| crystal | theory | ideal work of separation (unrelaxed) [J/m^2] |
|---|---|---|
| single-layer GaS on a NiSi$_2$ (110) electrode | ML-r²SCAN+rVV10 | 0.31 |
| single-layer Sb$_2$Te$_3$ on a TiTe$_2$ electrode | ML-r²SCAN+rVV10 | 0.26 |
| single-layer PtTe$_2$ on a Cd (10$\bar{1}$0) electrode | ML-r²SCAN+rVV10 | 0.52 |
| single-layer MoSi$_2$N$_4$ on a Ni (110) electrode | ML-r²SCAN+rVV10 | 0.78 |